Machine-learning estimates, not calculations

## polar orthorhombic hafnium dioxide (Pca21), P–Si complex (PO–SiHf)
ML-HSE06 hybrid DFT results
Eb for P_O••••••• + Si_Hf× ⇌ (P_O–Si_Hf)••••••• (energy released on pairing): 2.92 eV

## wurtzite AlN (P63mc), K on Al's site next to Mg on Al's site
surrogate HSE06 hybrid DFT results
Eb for neutral defects (energy released on pairing): 0.85 eV